Rough figures, taken from calculations and perturbed at random.

Our approximate r2SCAN+rVV10 estimate of the W_sep for hexagonal Ti3Se4 (10-10)/orthorhombic Sr2PdO3 (001) (remark: this method failed a lab check: work of separation) is 1.7 J m⁻².
System: a vacancy on the oxygen sublattice neighboring a magnesium-for-hafnium substitution in HfZrO4 (HZO) (Pc, No. 7, ordered arrangement of the alloy atoms); functional: approximate HSE06; metastable transition level (3-/4-) below Ec: 0.47 eV.
If approximate HSE06 is used for a strontium-for-hafnium substitution neighboring a nitrogen-for-oxygen substitution in polar orthorhombic hafnium oxide (Pca2_1, No. 29), the resulting double donor level (2+/+) above Ev is about 1.15 eV.
According to approximate r2SCAN, the minimum segregation energy for F-doped Au at 600 K equals -0.1 eV.
System: interstitial copper neighboring a carbon-for-oxygen substitution in monoclinic hafnium oxide (remark: C_O–Cu_i(+5) may not be converged; the host may rearrange around C_O–Cu_i(+4); a level of C_O–Cu_i may be missing); functional: approximate HSE06; transition level (5+/4+) below Ec: about 3.54 eV.
The short answer is that the approximate r2SCAN grain boundary segregation free energy for Pt-doped Ir at 450 K is -0.4 eV.
Within approximate r2SCAN, the energy barrier for three-dimensional migration for Li migration by the interstitial mechanism in TiO2 (I41/amd, anatase, charge +1) comes to 0.64 eV.
With the approximate HSE06 with spin–orbit coupling functional, the hole barrier from the first layer into the second layer for the CdMgTe (50% Cd)/MgTe heterojunction grown on MgTe(001) works out to about 0.6 eV.
